ScAl8Zn3Pd4 (Pmn21) by ML-DFT (r2SCAN) => minimum plasma frequency 2.82 eV
Rb9Au3O2 (P-3m1) by ML-DFT (r2SCAN) => minimum plasma frequency 1.36 eV
CaCr6Ge6 (P6/mmm) by ML-DFT (r2SCAN) => minimum plasma frequency 1.73 eV
CsPtGe (Cmce) by ML-DFT (r2SCAN) => minimum plasma frequency 0.73 eV
Ca6ZnIn5 (Cmmm) by ML-DFT (r2SCAN) => minimum plasma frequency 5.13 eV
Ag2Pt4Zn3 (P-3m1) by ML-DFT (r2SCAN) => minimum plasma frequency 5.26 eV
Sr16Mg40AlP7 (P2/m) by ML-DFT (r2SCAN) => minimum plasma frequency 1.34 eV
Sr2Be17Bi4Pt2 (P21/c) by ML-DFT (r2SCAN) => minimum plasma frequency 1.48 eV
Ba2HfZrPd4 (Cm) by ML-DFT (r2SCAN) => minimum plasma frequency 2.01 eV
Hf2SGe2 (P4/mbm) by ML-DFT (r2SCAN) => minimum plasma frequency 2.56 eV
SrCoSi3 (I4mm) by ML-DFT (r2SCAN) => minimum plasma frequency 3.45 eV
BaAlGaAg (P63/mmc) by ML-DFT (r2SCAN) => minimum plasma frequency 2.82 eV
YNiAs (I41md) by ML-DFT (r2SCAN) => minimum plasma frequency 3.07 eV
Ca3MgIn2 (P4/mmm) by ML-DFT (r2SCAN) => minimum plasma frequency 4.91 eV
WPd4 (R-3m) by ML-DFT (r2SCAN) => minimum plasma frequency 4.02 eV
Ba2Pd6ZnBi (C2/m) by ML-DFT (r2SCAN) => minimum plasma frequency 2.09 eV
Ta3Nb4Au (Pmmm) by ML-DFT (r2SCAN) => minimum plasma frequency 4.30 eV
La6In3Ge2RhAu7 (Pmn21) by ML-DFT (r2SCAN) => minimum plasma frequency 1.43 eV
Hf3NiGa2Zn3 (P-62m) by ML-DFT (r2SCAN) => minimum plasma frequency 2.07 eV
La3V6Ge5 (I4/mmm) by ML-DFT (r2SCAN) => minimum plasma frequency 1.12 eV
MnPd3Ag (P21/m) by ML-DFT (r2SCAN) => minimum plasma frequency 3.47 eV
TiTa2Mo3 (P4/mmm) by ML-DFT (r2SCAN) => minimum plasma frequency 6.26 eV
Y3Co2Si4 (C2/m) by ML-DFT (r2SCAN) => minimum plasma frequency 1.79 eV
OAgNi (P-6m2) by ML-DFT (r2SCAN) => minimum plasma frequency 2.42 eV